Compound & Space group & System & Theory & Workfunction [eV] \\
\hline
Pd$_8$Pt$_2$Cu & C2/m, No. 12 & (101) facet & ML-r²SCAN & 5.13 \\
Cr$_3$PB$_4$ & Pmmm, No. 47 & (102) facet & ML-r²SCAN & 4.83 \\